{"formula": "K4AgI3", "sg": "P4/mmm", "case": "neutral I vacancy, I-rich", "xc": "ML-r2SCAN+rVV10", "formation energy [eV]": 3.6}
{"formula": "non-crystalline Sn₀.₁₄Ge₀.₀₉Te₀.₄₇Se₀.₃", "xc": "ML-r2SCAN with HSE06's shift", "remark": "a learned potential made the glass; this method failed a lab check", "predicted Tauc band gap [eV]": 0.6}
{"formula": "cesium silver vanadium selenide (Cs₂AgVSe₄)", "sg": "Fddd", "xc": "ML-r2SCAN+rVV10", "bulk modulus B_0 [GPa]": 18}
{"formula": "a-Nb₀.₈Mg₀.₂O₂.₂/single-layer MoS₂", "xc": "ML-r2SCAN with hybrid band edges", "remark": "a learned potential made the glass; this method failed a lab check", "conduction band offset (Nb₀.₈Mg₀.₂O₂.₂ relative to MoS₂) [eV]": 0.8}
{"formula": "Ca-La-Au compound CaLaAu", "sg": "P6/mmm", "xc": "ML-r2SCAN", "bare plasma frequency ω_pl [eV]": 3.0}
{"formula": "amorphous La58Ag33Ge9 oxide", "xc": "ML-r2SCAN", "remark": "a learned potential made the glass", "ε_s": 22}
{"formula": "V-Mo-Ir-Pt compound VMoIrPt", "sg": "Pmmm", "xc": "ML-r2SCAN", "bulk modulus B_0 [GPa]": 296}
{"formula": "interface of Si with Al₀.₀₆₂₅Ga₀.₉₃₇₅As₀.₈₁₂₅P₀.₁₈₇₅, coherently strained to (001)-oriented AlAs", "xc": "ML-HSE06 + SOC", "remark": "this method failed a lab check", "valence band step from Al₀.₀₆₂₅Ga₀.₉₃₇₅As₀.₈₁₂₅P₀.₁₈₇₅ to Si [eV]": 0.0}